ML estimates for real and hypothetical materials (not calculations).

formula; symmetry; functional; result
KY(NH2)4; P21; ML-DFT (r2SCAN); effective mass of holes 4.9 m₀
H15C6N3O4; P21/c; ML-r2SCAN+rVV10; effective mass of holes 9.9 m₀
ordered Hg0.5Cd0.5Te0.25S0.75; P4322; ML-DFT (r2SCAN); effective mass of holes 0.77 m₀
Sr7AtH7Se7I8; P63mc; ML-r2SCAN+rVV10; effective mass of holes 3.9 m₀
ordered KNaTe0.5S0.5; P4mm; ML-r2SCAN+rVV10; effective mass of holes 1.66 m₀
ordered Hf0.125Zr0.875Mo2O8; C2/m; ML-DFT (r2SCAN); effective mass of holes 14.2 m₀
UO2(SeO3); C2/c; ML-DFT (r2SCAN); effective mass of holes 3.9 m₀
NaSr2RbI6; R3; ML-r2SCAN+rVV10; effective mass of holes 5.3 m₀
Ag2MgSiO4; P-1; ML-r2SCAN, without spin-orbit coupling, averaged at 300 K, over all directions; ⟨mh*⟩ 4.2 m₀
magnesium zinc sulfide (Mg2ZnS3); P21/m; ML-DFT (r2SCAN); effective mass of holes 1.18 m₀
K2FeH2F2; C2/m; ML-r2SCAN+U; effective mass of holes 22.9 m₀
hafnium thorium oxide (HfTh4O10); R-3m; ML-DFT (r2SCAN); effective mass of holes 1.87 m₀
RbWO2F3; Imma; ML-DFT (r2SCAN); effective mass of holes 4.2 m₀
Sm2O2(O2); C2/m; ML-r2SCAN+U; effective mass of holes 2.30 m₀
Ra8SrMg7Si8O32; P21; ML-r2SCAN+U; effective mass of holes 13.1 m₀
Na2USn2S6; P-1; ML-r2SCAN+rVV10; effective mass of holes 1.09 m₀